Estimates for ideal, clean interfaces

Calculations on trigonal ZrTe2(0001) on C15 HfMo2(111) with estimated r2SCAN+rVV10 yield a work of separation of 1.98 J/m².
With estimated r2SCAN+rVV10, we obtain for Ba(110) on top of TiO2-terminated BaTiO3(001) (remark: this method failed a lab check: a work of adhesion's change between two substrates) a work of separation of 2.33 J/m².
Calculations on hexagonal Tm(10-11) on rhombohedral MgAl2Se4(0001) with estimated r2SCAN+rVV10 (remark: this method failed a lab check: work of separation) yield a work of separation of 1.27 J/m².
With estimated r2SCAN+rVV10, we obtain for P63/mmc Ti(10-11) on P63mc BeO(10-10) (remark: this method failed a lab check: work of separation) a work of separation of 1.62 J/m².
With estimated r2SCAN+rVV10, we obtain for hexagonal Mn5Ge3(10-10) on L12 HfIr3(111) a work of separation of 3.72 J/m².
Calculations on V(110) on top of NbB(111) with estimated r2SCAN+rVV10 (remark: this method has passed no lab check, and failed one on pairs that react) yield a work of separation of 5.34 J/m².
Calculations on P213 RhSi(100) on C2/m CoGe(100) with estimated r2SCAN+rVV10 yield a work of separation of 2.84 J/m².
Calculations on cubic YIr2(111) on monoclinic NbAs2(001) with estimated r2SCAN+rVV10 yield a work of separation of 3.54 J/m².
Calculations on L21 Co2MnAl(100) on fcc Au(111) with estimated r2SCAN+rVV10 yield a work of separation of 3.38 J/m².
Calculations on fcc Pt(110) on rhombohedral ZnSnF6(01-12) with estimated r2SCAN+rVV10 (remark: this method failed a lab check: work of separation) yield a work of separation of 0.49 J/m².
Calculations on Bi(0001) on HfSi(111) (FeB structure) with estimated r2SCAN+rVV10 (remark: this method has passed no lab check, and failed one on pairs that react) yield a work of separation of 0.91 J/m².
Calculations on orthorhombic Pd7Se4(010) on orthorhombic Ag2BaSnS4(010) with estimated r2SCAN+rVV10 (remark: this method failed a lab check: work of separation) yield a work of separation of 1.02 J/m².
Calculations on CsCl-type ThTe(111) on cubic Mo3Si(110) with estimated r2SCAN+rVV10 yield a work of separation of 3.45 J/m².
Calculations on cuprite Cu2O(110) on rhombohedral RbSmS2(10-14) with estimated r2SCAN+rVV10 yield a work of separation of 1.28 J/m².
With estimated r2SCAN+rVV10, we obtain for cubic ZrRh3(100) on rock-salt KI(100) (remark: this method failed a lab check: work of separation) a work of separation of 0.79 J/m².
With estimated r2SCAN+rVV10, we obtain for P63/mcm Zr5Al3C(0001) on Fd-3m ScNi2(111) a work of separation of 3.97 J/m².